Neural-network predictions for materials that may not exist

According to ML-DFT-r2SCAN, La2C (space group Fd-3m) has a B0 of 42.2 GPa.
At the ML-DFT-r2SCAN level, a dilute Ba dopant in fcc Rh shows a solution energy referenced to the solute's elemental chemical potential of 4.06 eV.
According to ML-r2SCAN+rVV10 with HSE06 band edges, fluorite CaF2(110) on rhombohedral CaMgC2O6(10-11) has an Ev(film) - Ev(substrate) of -1.82 eV.
According to ML-r2SCAN+rVV10, Y2P2Se6 (space group P21/c) has a hole effective mass of 1.14 m0.
According to ML-DFT-r2SCAN, Ca3GaSn12 (space group P4/mmm) has a plasma energy of 4.85 eV.
According to ML-DFT-r2SCAN, Rh11PtIr6In4 (space group R3m) has an intraband plasma energy at the r2SCAN level of 4.22 eV.
At the ML-DFT-r2SCAN level, BiGdAs2O8 (space group I-4m2) shows an εs of 16.9.
At the ML-DFT-r2SCAN level, MgY4Ni (space group P4/mmm) shows an estimated energy band gap of 0.00 eV.
According to ML-DFT-r2SCAN, VSnBaKO6 (space group F-43m) has an ion-clamped dielectric constant (r²SCAN) of 5.70.
According to ML-DFT-r2SCAN, Zn5La (space group P6/mmm) has an intrinsic resistivity at 300 K of 28.3 μΩ cm.
According to ML-DFT-r2SCAN, amorphous Ta18.6Ga9.1Bi4.9O67.4 (remark: a learned potential made the glass) has a static dielectric constant of 17.0.
At the ML-r2SCAN+U level, Ni2MgTeO6 (space group R3) shows a hole effective mass of 8.7 m0.
According to ML-r2SCAN with HSE06 band edges, NbRh3 on Ga2AsP(001) (remark: this method failed a lab check) has an electron barrier height of 1.00 eV.
At the ML-DFT-r2SCAN level, Nb2EuP2O11 (space group R-3m) shows a heat of formation of -2.84 eV atom⁻¹.
According to ML-DFT-HSE06, N on O's site in Hf3SnO8 (space group P2) (remark: further charges may be stable) has a transition level ε(+/0) measured from the VBM of 1.34 eV.
At the ML-DFT-r2SCAN level, the (100) surface of V5Ga (space group C2/m) shows an electron work function of 4.06 eV.
According to ML-DFT-r2SCAN, Hf4AuSi4 (space group C2/m) has a plasma energy of 3.27 eV.
At the ML-r2SCAN+rVV10 level, amorphous SiSbSe (atomic ratio Si:Sb:Se = 6:15:79) (remark: a learned potential made the glass) shows a formation energy relative to the pure elements of -0.08 eV atom⁻¹.
At the ML-r2SCAN+rVV10 level, NbCu2TlS4 (space group Ama2) shows a heat of formation of -0.74 eV atom⁻¹.
According to an ML model of a dielectric-dependent hybrid+SOC, the PbTiO3/AgNbO3 heterojunction grown on SrSnO3(001) (remark: this method failed a lab check) has an Ec(second layer) - Ec(first layer) of -0.40 eV.
At the ML-DFT-r2SCAN level, Ni3BaSe3 (space group P63/m) shows a plasma energy of 2.21 eV.
According to ML-r2SCAN+rVV10 with HSE06 band edges, Fm-3m TiN(100) on P-1 HfZrO4(001) [baddeleyite (001)] (remark: this method failed a lab check) has an electron barrier height of 1.04 eV.
At the ML-DFT-r2SCAN level, Pt2SnIn3La12Ba4 (space group C2/m) shows a plasma energy of 1.45 eV.
According to ML-r2SCAN+U, MoCr4Na3P2O14 (space group P4bm) has an εs of 9.9.
According to ML-r2SCAN with HSE06 band edges, a film of La3Sn7 on O-terminated diamond(111) (remark: this method failed a lab check) has an electron barrier height of 4.43 eV.
According to ML-DFT-r2SCAN, GeCdS2 (space group P-4m2) has an isotopically pure average lattice thermal conductivity at 300 K (r2SCAN, BTE) of 4.4 W/(m K).
At the ML-r2SCAN+rVV10 level, amorphous Al41Ti33Ba26 oxide (remark: a learned potential made the glass) shows a density of 3.98 g/cm^3.
At the ML-DFT-r2SCAN level, CuY2As (111) (space group Amm2) shows an electron work function of 3.34 eV.
According to ML-r2SCAN+U, Mn2SrGe2O7 (space group P1) (remark: without LO-TO splitting) has a highest optical phonon frequency at Γ of 814 cm-1.
At the ML-DFT-r2SCAN level, YAgSi2O6 (010) (space group P1) (from the bulk band edges) shows an ionization potential of 6.59 eV.
At the ML-DFT-r2SCAN level, the Zn–Sc antisite pair in Sc2ZnO4 spinel (charge: 0) shows a swap energy ΔE_swap for two nearby atoms of 0.91 eV.
At the ML-DFT-HSE06 level, Pd2Cd3 (space group C2/m) shows an estimated energy band gap of 0.00 eV.